Estimates, from a fitted model

# ML-estimated bandgap [electron volts]; ML-estimated Debye characteristic temperature [kelvin]; ML-estimated static dielectric constant; ML-estimated volume per atom [Å^3]; ML-estimated bulk modulus [GPa]
Mg2GeS4 3.15 375 9.2 20.5 56
Cu0.28Ag1.72MnGeS4 [Pmn2_1] 2.24 238 9.3 21.6 61
BaLa2MnN5 1.01 334 28.3 15.97 102
Al2Zn2Bi4Te11 0.58 166 39.7 31.6 30.2
Li3FePCO7 3.54 528 7.4 10.32 68
K2.7Cs0.3Nb2AsSe11 1.50 171 11.5 28.2 19.3
Ca3Zn2Cl1.8Ag0.2O4 3.99 380 12.1 15.36 75
Cs6Br4O [R-3c] 3.35 116 7.0 41.6 14.7